Formula; Space group; Case; Functional; Remark; Result
TaC (100)/single-layer MoSi₂N₄ contact; -; -; ML-r2SCAN+rVV10; -; W_ad (unrelaxed) 0.48 J/m²
P2/c ScTaO4(110) on Cmc21 Ag2GeS3(100); -; -; ML-r2SCAN+rVV10 with HSE06 band edges; -; VBO (film − the substrate) -2.14 eV
Cu6Ga6Te5Se7; P1; -; ML-r2SCAN+rVV10; -; conduction-band effective mass 0.091 m₀
glassy Zr₄₉N₅₁ (at.%); -; -; ML-r2SCAN; "a learned potential made the glass; the modulus is about 15% above a fully relaxed glass's"; elastic modulus 183 GPa
amorphous La0.8Ga0.2O1.5 on Si; -; -; ML-r2SCAN with hybrid band edges; "a learned potential made the glass; this method failed a lab check"; electron barrier height 1.75 eV
AsGa₂P; P-4m2; Ba_{P}; ML-r2SCAN with HSE06 band edges; further charges may be stable; charge-state transition level (−1/0) referenced to the VBM 0.63 eV
Ag₃CuDyEu; Pnma; (001) surface plane; ML-r2SCAN+rVV10; -; surface energy σ 1.11 J/m²
SiGe (110) covered by CrSi; -; -; ML-r2SCAN; -; interface energy E_int 1.64 J/m²
AsCrS₃; C2/m; -; ML-HSE06; -; estimated band gap 0.89 eV
B₂CrP₄; P3; -; ML-r2SCAN+rVV10; -; estimated band gap 0.00 eV
CoCuO₈P₂; P2₁/m; -; ML-r2SCAN, quasi-harmonic to first order; -; mean linear thermal expansion coefficient at room temperature from r2SCAN 11.9 10⁻⁶/K
SbZnZr₁₄; P-6m2; -; ML-r2SCAN; -; estimated band gap 0.00 eV
silicon ditelluride; P-3m1; -; ML-PBEsol with spin–orbit coupling; -; resistivity ρ at 300 K 56 micro-ohm cm
Fr2FeSe2; Ibam; at 300 K; ML-r2SCAN+rVV10; -; isotopically pure lattice thermal conductivity 0.81 W m⁻¹ K⁻¹
Bi₃LiS₅; P-1; -; ML-r2SCAN+rVV10; without LO-TO splitting; ω_max(Γ) 326 cm⁻¹
a-SiO₂/(P,Te)O_x/a-HfO₂ (P:Te = 50:50 in the interlayer); -; -; ML-r2SCAN; "a learned potential made the glass; this method failed a lab check; the HfO2 is largely crystalline"; ΔV_th -0.854 V
cubic Au (111) on trigonal MgAl₂C₂ (0001); -; -; ML-r2SCAN+rVV10; this method failed a lab check; separation work 1.54 J/m²
glassy Ag₇Sb₆₉Te₁₀Se₁₄ (at.%); -; -; ML-r2SCAN+rVV10; a learned potential made the glass; energy of formation from the elements 0.06 eV/atom
Rh(001) on SiC(10−10) (4H structure); -; -; ML-r2SCAN+rVV10; this method failed a lab check; ideal work of separation (W_sep) 4.09 J/m²
In₀.₂₅Al₀.₃₇₅Ga₀.₃₇₅As/Zn₀.₁₈₇₅Cd₀.₂₅Mg₀.₅₆₂₅S₀.₄₃₇₅Se₀.₁₈₇₅Te₀.₃₇₅ interface, (001) orientation, at the in-plane lattice constant of Zn₀.₆₂₅Cd₀.₃₇₅Se; -; -; ML-HSE06 with spin–orbit coupling; this method failed a lab check; CBO (second layer − the first layer) 0.21 eV
amorphous Sn72Mg18B6Al4 oxide; -; -; ML-r2SCAN+rVV10; a learned potential made the glass; elastic modulus 128 GPa
AgS₂Y; P-42₁m; Cr_{Y}; ML-DD-RSH-CAM; further charges may be stable; charge-state transition level (−1/0) referenced to the VBM 0.97 eV
MoN (10−11) covered by Ir (111); -; -; ML-r2SCAN+rVV10; this method failed a lab check; ideal work of separation (W_sep) 4.08 J/m²
IPaS₂; Pmmn; -; ML-r2SCAN+rVV10; -; m_h* 0.80 m₀